These calculated values have been blurred a little, so none is exact

At the approximate HSE06 level, the C_N-H_i complex in h-BN (P63/mmc) (remark: C_N–H_i(-2) is lower with its parts further apart) shows a stabilization energy of the pair in C_N(-1) + H_i(-1) → C_N–H_i(-2) of -1.01 eV.

According to approximate HSE06, C replacing a Ga atom paired with a Ge atom occupying a Ga site in hexagonal GaN has an energy of the +2/+1 transition above the valence band top of 2.63 eV.

According to approximate HSE06, substitutional Cl on the O sublattice next to a N atom occupying an O site in wurtzite ZnO (P63mc) has a ε(+1/0) − E_V of 1.62 eV.

At the approximate HSE06 level, B on C's site next to B on C's site in 3C-SiC (F-43m) shows an energy released by the reaction B_C(0) + B_C(0) → B_C–B_C(0) of 1.12 eV.

At the approximate HSE06 level, S on O's site next to W on Hf's site in monoclinic HfO2 (remark: S_O–W_Hf(+6) may not be converged; the host may rearrange around S_O–W_Hf(+6); a level of S_O–W_Hf may be missing) shows a ε(+6/+4) referenced to the valence band edge of 0.68 eV.

According to approximate HSE06, the Y_Hf-Y_Zr pair in HfZrO4 (Pc) (an ordered alloy) (remark: the host may rearrange around Y_Hf–Y_Zr(+2); the host may rearrange around Y_Hf(+1); the host may rearrange around Y_Zr(+1)) has a binding energy (positive if they attract) (Y_Hf(+1) + Y_Zr(+1) → Y_Hf–Y_Zr(+2)) of 0.67 eV.

According to approximate HSE06, the nearest-neighbour pair of a vacancy left by a missing O atom and the Be monovacancy in wurtzite BeO (P63mc) has a 0/-1 charge-state transition energy above the VBM of 5.36 eV.

According to approximate HSE06, nitrogen substituting for oxygen next to sodium substituting for tin in α-SnO (P4/nmm) has a binding energy (positive if they attract) (Fermi level at the conduction band's bottom) of -0.75 eV.